crystal & symmetry & case & method & remark & result \\
\hline
Si covered by amorphous Lu0.5Sr0.5O0.91N0.23 & - & - & ML-r2SCAN with hybrid band edges & a learned potential made the glass; this method failed a lab check & conduction-band offset ΔE_c (Lu0.5Sr0.5O0.91N0.23 minus Si) 0.91 eV \\
amorphous In67Si19Ga14 oxide & - & - & ML-r2SCAN+rVV10 & a learned potential made the glass & energy of formation from the elements -2.06 eV atom⁻¹ \\
Au3In/Ge(110) interface & - & - & ML-r2SCAN with HSE06 band edges & this method failed a lab check & n-type SBH 0.70 eV \\
scheelite-type BaWO4(101)/Pd(111) interface & - & - & ML-r2SCAN+rVV10 with HSE06 band edges & - & n-type SBH 3.23 eV \\
Mg6YAsB6O18 & R-3, No. 148 & (10-11) surface plane & ML-r2SCAN & - & E_surf 1.03 J m⁻² \\
zinc antimonate (ZnSb2O6) & P4_2/mnm, No. 136 & Cl incorporated on the O sublattice & ML-r2SCAN with HSE06 band edges & further charges may be stable & donor level (+1/0) above E_v 2.75 eV \\
RuO2(101) on AlN(11-20), coincidence cell 2 & - & - & ML-r2SCAN+rVV10 with HSE06 band edges & this method failed a lab check & n-type SBH 3.70 eV \\
RhFeO3 & C2/m, No. 12 & - & ML-r2SCAN+U & without LO-TO splitting & maximum zone-center phonon frequency (no LO-TO splitting) 676 1/cm \\
Nd4IrTm3Se8 & R-3m & neutral Tm vacancy, Tm-rich & ML-r2SCAN+rVV10 & - & E_f 1.92 eV \\
Ta2ScFe2 & Immm & Fe migration by the interstitial mechanism, path: the easiest & ML-r2SCAN on a learned potential's paths & - & migration energy ΔE_m 0.65 eV \\
HfSc2CaS6 & R3, No. 146 & (10-17) surface plane & ML-r2SCAN & - & E_surf 0.64 J m⁻² \\
BaZn & Cmcm & - & ML-r2SCAN & - & mean linear CTE at 300 K 21.1 ppm/°C \\
SiSn4GeN8 & P3m1, No. 156 & - & ML-HSE06 & without LO-TO splitting & maximum zone-center phonon frequency (no LO-TO splitting) 919 1/cm \\
alpha-Cu7PSe6 & - & - & ML-r2SCAN & - & high-frequency dielectric constant ε_∞ (r2SCAN) 11.8 \\
HfAg2TeO6 & R3, No. 146 & Lu incorporated on the Hf sublattice & an ML model of the study of a defect (r2SCAN, against HSE06's band edges, with one trapped carrier's self-interaction removed) & further charges may be stable & E_form (mid-gap Fermi level, growth conditions favoring the defect) 1.03 eV \\
Im-3m Na(110) on P42/mnm TiO2(100) & - & - & ML-r2SCAN+rVV10 & this method failed a lab check & work of separation per unit area 1.12 J m⁻² \\
β-Al1.25In0.25Ga0.5O3/β-Al1.25Ga0.75O3 heterojunction, strained to β-Ga2O3 (−201) & - & - & an ML model of a dielectric-dependent hybrid with spin–orbit coupling & this method failed a lab check & valence band lineup (β-Al1.25In0.25Ga0.5O3 measured from β-Al1.25Ga0.75O3) 0.17 eV \\
HfW2/Ge(001) interface & - & - & ML-r2SCAN & - & interfacial energy γ 0.54 J m⁻² \\
SnScAgS3 & Cmcm, No. 63 & - & ML-r2SCAN & - & estimated band gap 1.22 eV \\
GaInZnMnO6 & Cm, No. 8 & - & ML-r2SCAN+U & without LO-TO splitting & maximum zone-center phonon frequency (no LO-TO splitting) 711 1/cm \\
amorphous Si65Sr23Al12 oxide & - & - & ML-HSE06 & a learned potential made the glass & estimated electronic gap counting tail states 5.48 eV \\
amorphous aluminum lutetium silicon oxynitride (Lu/(Al+Lu+Si) = 0.34, Si/(Al+Lu+Si) = 0.08, N/(N+O) = 0.13) & - & - & ML-r2SCAN & a learned potential made the glass & low-frequency dielectric constant 10.9 \\
amorphous SiO2/HfO2 with a mixed-oxide dipole layer (75% Li, 25% Sm) & - & - & ML-r2SCAN & a learned potential made the glass; this method failed a lab check; the HfO2 is largely crystalline & V_th shift -0.779 V \\
Pd2Al8TiScCa4 & P3m1, No. 156 & - & ML-r2SCAN & - & heat of formation -0.49 eV atom⁻¹ \\
Si covered by amorphous SiO0.8N0.8 & - & - & ML-r2SCAN with hybrid band edges & a learned potential made the glass; this method failed a lab check & conduction-band offset ΔE_c (Si1O0.8N0.8 minus Si) 2.35 eV \\
GaAs/Al0.1875Ga0.8125As0.75P0.25 heterojunction, strained to GaAs (110) & - & - & ML-HSE06 with spin–orbit coupling & this method failed a lab check & conduction band lineup (Al0.1875Ga0.8125As0.75P0.25 measured from GaAs) 0.21 eV \\
paratellurite-type TeO2(101)/Ca(001) interface & - & - & ML-r2SCAN+rVV10 & this method failed a lab check & interface separation energy 4.05 J m⁻² \\
CaMgGe2O6 & C2/c & Li on Mg's site & ML-DD-RSH-CAM & further charges may be stable & acceptor level (0/-1) above E_v 2.58 eV \\
a-Hf0.57Al0.33Mg0.1O1.73 & - & - & ML-r2SCAN with HSE06's shift & a learned potential made the glass; this method failed a lab check & estimated optical band gap E_g from the Tauc plot 5.67 eV \\
ReMgN3 & Aem2, No. 39 & (100) surface plane, from the bulk band edges & ML-HSE06 & - & valence band maximum below the vacuum level 6.08 eV \\
Cs3La2YSe6 & C2/m & - & ML-r2SCAN+rVV10 & - & hole mass 1.06 m0 \\
Y4CAs2 & P-3m1, No. 164 & - & ML-r2SCAN+rVV10 & - & estimated band gap 0.00 eV \\